Surrogate-model predictions

compound  theory  remark  W_sep [J/m²]
Pmn21 TaIrTe4(001) on Fm-3m Co2MnGa(110)  ML-estimated r2SCAN+rVV10  -  1.16
FePt (101) with a PtTe (0001) overlayer  ML-estimated r2SCAN+rVV10  -  1.64
TlF (100) with a Sc2S3 (001) overlayer  ML-estimated r2SCAN+rVV10  -  0.34
Cu2CdSnS4 (001) with a Ni (100) overlayer  ML-estimated r2SCAN+rVV10  this method failed a lab check: work of separation  2.51
Ga (100) with a Ti3O (0001) overlayer  ML-estimated r2SCAN+rVV10  -  3.43
SrPd2 (111) with a MgB2 (0001) overlayer  ML-estimated r2SCAN+rVV10  -  3.14
P63mc MoN(11-20) on I4/mmm HfH2(101)  ML-estimated r2SCAN+rVV10  -  3.47
Pm-3m LaPb3(111) on P63/mmc La(0001)  ML-estimated r2SCAN+rVV10  -  1.74